# Estimates from a network trained on simulations (not calculations)

With ML-r²SCAN+rVV10, we obtain for HgCdCl₃ [C2/m, monoclinic] an average electron effective mass of 0.72 mₑ. Calculations on B₂₂P₃S₄ [I4mm, tetragonal] with ML-r2SCAN meta-GGA yield an average electron effective mass of 0.70 mₑ. Calculations on ZnBeS2 [Pmn21] with ML-r²SCAN+rVV10 yield an average electron effective mass of 0.46 mₑ. With ML-r2SCAN meta-GGA, we obtain for Na₃PRu₂O₇ [Cc, monoclinic] an average electron effective mass of 6.5 mₑ. With ML-HSE06 with spin-orbit coupling where it matters, over all directions, we obtain for SmZrF₇ [P2₁/c, monoclinic] an average electron effective mass of 6.6 mₑ. Calculations on Cs₇Zn₇GeF₂₅ [R3c, rhombohedral] with ML-r2SCAN meta-GGA yield an average electron effective mass of 0.55 mₑ. Calculations on (Ca₂H₅N₄)(NO₃) [Cc, monoclinic] with ML-r²SCAN+rVV10 yield an average electron effective mass of 4.5 mₑ. With ML-r²SCAN+rVV10, we obtain for Cs6Ga3Cu2AuCl18 [I4] an average electron effective mass of 0.72 mₑ. Calculations on BaMgZnSeO₅ [P1̄, triclinic] with ML-r2SCAN meta-GGA yield an average electron effective mass of 1.79 mₑ. Calculations on Li₂MnVO₄F [Pnma, orthorhombic] with ML-r²SCAN+U yield an average electron effective mass of 8.5 mₑ. With ML-r²SCAN+U, we obtain for Fe₂ScMoO₆ [R3, rhombohedral] an average electron effective mass of 6.9 mₑ. With ML-r2SCAN meta-GGA, we obtain for Li₂BaTa₂O₇ [I4/mmm, tetragonal] an average electron effective mass of 0.50 mₑ.